crystal	symmetry	case	functional	remark	result
triclinic TlVBr4	P-1, triclinic	-	ML-r2SCAN+U+rVV10	-	electron band mass 6.9 mₑ
TiAl3 on CdTe(001)	-	-	ML-DFT-r2SCAN	-	specific interfacial energy 0.96 J m-2
hexagonal InZr3N2	P-6m2, hexagonal	-	ML-DFT-HSE06	-	estimated VBM–CBM gap 0.00 eV
amorphous Si–As–Te–Se (18 at.% Si, 12 at.% As, 26 at.% Te and 44 at.% Se)	-	-	ML-DFT-HSE06	a learned potential made the glass	estimated E_gap (excl. tail states) 2.06 eV
Ba0.5Sr0.5Zr0.25Hf0.75O3/BaTiO3 on La0.5Bi0.5ScO3(001)	-	-	an ML model of a dielectric-dependent hybrid with spin–orbit coupling	this method failed a lab check	barrier height for electrons going from Ba0.5Sr0.5Zr0.25Hf0.75O3 to BaTiO3 -1.91 eV
monoclinic SrScMnN4	P2_1, monoclinic	-	ML-DFT-r2SCAN	-	electron band mass 2.65 mₑ
SiGe(001) with a TiSi2 overlayer	-	-	ML-r2SCAN with HSE06 band edges	this method failed a lab check	n-SBH 0.64 eV
Pd3Se2	R32	-	ML-DFT-r2SCAN	-	plasma energy 3.42 eV
hexagonal MoS2(0001)/zircon-type HfSiO4(110) heterostructure	-	-	ML-r2SCAN+rVV10 with HSE06 band edges	-	barrier height for holes going from MoS2 to HfSiO4 3.90 eV
monoclinic BaRh2(SeO3)4	P2/c, monoclinic	temperature: 300	ML-DFT-r2SCAN	-	mean κ_lat at room temperature with no phonon–isotope scattering (r2SCAN phonon BTE) 3.15 W m-1 K-1
cubic Ti2WOs (311)	Fm-3m, cubic	-	ML-DFT-r2SCAN	-	WF 3.88 eV
orthorhombic MgB2C2	Cmce, orthorhombic	Be_{B} center	ML-r2SCAN with HSE06 band edges	further charges may be stable	charge-state transition level (-/0) referenced to the VBM 0.26 eV
hexagonal MgPo	P6_3, hexagonal	-	ML-DFT-r2SCAN	-	high-frequency dielectric constant ε_∞ (r2SCAN) 5.98
LaYO3/BaHf0.75Ge0.25O3, (001) orientation, at the in-plane lattice constant of LaYO3	-	-	an ML model of a dielectric-dependent hybrid with spin–orbit coupling	this method failed a lab check	barrier height for electrons going from LaYO3 to BaHf0.75Ge0.25O3 -1.41 eV
rhombohedral LaTh3Ga2Sn2	R-3m, rhombohedral	-	ML-DFT-PBEsol	-	estimated VBM–CBM gap 0.00 eV
Ti3C2Cl2/ML MoSSe (Se side down) junction	-	-	ML-r2SCAN+rVV10	-	unrelaxed separation energy per unit area 0.29 J m-2
Ta3V8Sn	P3m1	-	ML-DFT-r2SCAN	-	G-modulus 53 GPa
Mn8Co13Ti8	P21/m	-	ML-DFT-r2SCAN	-	G-modulus 96 GPa
trigonal Bi8ON7	P3m1, trigonal	-	ML-DFT-r2SCAN	-	heat of formation 0.15 eV/atom
BiAl3N4	P21/m	N on Bi's site	ML-r2SCAN with HSE06 band edges	further charges may be stable	charge-state transition level (-/0) referenced to the VBM 1.26 eV
amorphous SiO2/HfO2 gate stack with 75% La–25% Ac oxide dipole layer	-	-	ML-DFT-r2SCAN	a learned potential made the glass; this method failed a lab check; the HfO2 is largely crystalline	threshold voltage shift -0.637 V
MnInO3	R-3	Mn migration by the vacancy mechanism, charge: 2, path: the easiest	ML-HSE06 on a learned potential's paths	-	migration barrier 1.82 eV
cubic NiF2	Fm-3m, cubic	-	ML-r2SCAN, quasi-harmonic to first order	-	mean linear thermal expansion coefficient at room temperature from r2SCAN 12.9 ×10⁻⁶ K⁻¹
tetragonal La2PdIr4Ge3	P-4m2, tetragonal	-	ML-DFT-r2SCAN	-	G-modulus 53 GPa
triclinic C16H13BrO4	P-1, triclinic	Br_{H} center	ML-r2SCAN with HSE06 band edges	further charges may be stable	charge-state transition level (0/+) referenced to the VBM 0.94 eV
GaAlO3	Pna21	Cr on Ga's site	ML-r2SCAN with HSE06 band edges	further charges may be stable	charge-state transition level (-/0) referenced to the VBM 4.57 eV
amorphous Si–As–Se (7 at.% Si, 28 at.% As and 65 at.% Se)	-	-	ML-DFT-HSE06	a learned potential made the glass	estimated E_gap (excl. tail states) 2.36 eV
monoclinic K2GeOS2	C2/m, monoclinic	-	ML-r2SCAN+rVV10	-	heat of formation -1.42 eV/atom
orthorhombic ScReGe (021)	Cmcm, orthorhombic	-	ML-DFT-r2SCAN	-	surface energy γ 1.79 J m-2
BaMg5Ag2	Immm	-	ML-DFT-r2SCAN	-	plasma energy 5.23 eV
kesterite-type Cu2ZnGeTe4	-	-	ML-DFT-r2SCAN	-	compression modulus 54 GPa
MgY2Al	Pmmn	-	ML-DFT-r2SCAN	-	estimated VBM–CBM gap 0.00 eV